Estimates, from a fitted model

# ML-estimated formation enthalpy per atom [eV atom⁻¹]; ML-estimated elastic modulus E [gigapascals]
RuC: 0.11 400
FeAg3F5: -1.6 40
CoPt13: 0.01 200
CoMo3SeO13: -1.6 68
Rb3Nd4H6Se3N5: -1.1 46
Ca6Al2FeS3O19: -2.7 100
LiMgO: -2.1 120
Cs4MnBr6: -1.9 17
LiBrO3: -0.74 48
SbSCl: -0.62 32
Mo2WO6: -2.1 260
SrBi6: -0.28 31
BaCl2H12O6 (P321, No. 150): -1.3 26
SrH2MoO5: -2.1 61
Rb4PbO4: -1.4 31
Na9Ce2P5: -0.8 52